Machine-learning estimates, not calculations

## Cu6Sn5 (110)/TiN (100) junction
ML-estimated r2SCAN+rVV10 results
work of separation per unit area: 1.45 J m⁻²

## LaOCl (001) with a Re (0001) overlayer
ML-estimated r2SCAN+rVV10 results
remark: this method failed a lab check: a work of adhesion's change between two substrates
interface separation energy: 0.62 J m⁻²

## NdSb (100)/YIr2 (111) junction
ML-estimated r2SCAN+rVV10 results
work of separation per unit area: 2.28 J m⁻²

## BaAgP (10-10)/InP (110) junction
ML-estimated r2SCAN+rVV10 results
work of separation per unit area: 0.75 J m⁻²

## Fm-3m Co2FeAl(100) on P43212 ZnP2(001)
ML-estimated r2SCAN+rVV10 results
remark: this method failed a lab check: work of separation
work of separation per unit area: 2.51 J m⁻²

## AuI (001)/Si (100) junction
ML-estimated r2SCAN+rVV10 results
work of separation per unit area: 0.69 J m⁻²

## P-6m2 WC(11-20) on Pnma Ir3Si4(100)
ML-estimated r2SCAN+rVV10 results
work of separation per unit area: 4.02 J m⁻²

## SrUO4 (01-12)/NaYS2 (0001) junction
ML-estimated r2SCAN+rVV10 results
work of separation per unit area: 0.71 J m⁻²

## SrAg5 (0001)/BiNbO4 (010) junction
ML-estimated r2SCAN+rVV10 results
remark: this method failed a lab check: work of separation
work of separation per unit area: 1.36 J m⁻²

## NbO (100)/MgB2 (10-11) junction
ML-estimated r2SCAN+rVV10 results
work of separation per unit area: 3.38 J m⁻²

## AcH2 (111)/RuO2 (101) junction
ML-estimated r2SCAN+rVV10 results
work of separation per unit area: 3.51 J m⁻²

## CoAl (100)/Pt2Si3 (0001) junction
ML-estimated r2SCAN+rVV10 results
work of separation per unit area: 5.07 J m⁻²

## Ti3AlN (100)/Ni3P (110) junction
ML-estimated r2SCAN+rVV10 results
work of separation per unit area: 3.42 J m⁻²

## PtSe2 (0001)/Hf2Si (101) junction
ML-estimated r2SCAN+rVV10 results
work of separation per unit area: 1.8 J m⁻²

## A15 W (100)/Nb3Se4 (10-10) junction
ML-estimated r2SCAN+rVV10 results
work of separation per unit area: 2.65 J m⁻²

## P63/mmc Al5C3N(0001) on I-42d AgGaTe2(103)
ML-estimated r2SCAN+rVV10 results
work of separation per unit area: 0.48 J m⁻²